The ML-estimated mean atomic volume of UGa2O6 is usually quoted as 12.74 Å³.